Machine-learning estimates, not calculations

Formula; Functional; Remark; Work of separation [J/m²]
C2/m NbTe2(10-1) on Immm Nb3B4(001); ML-predicted r2SCAN+rVV10; -; 1.94
tetragonal TaRu(101)/PbFCl-type LaSF(001); ML-predicted r2SCAN+rVV10; this method failed a lab check: work of separation; 1.77
tetragonal Zr9S2(101)/cubic Sr3SnO(100); ML-predicted r2SCAN+rVV10; -; 1.91
P42/mnm MoO2(100) on Pm-3m TiIr3(100); ML-predicted r2SCAN+rVV10; -; 3.41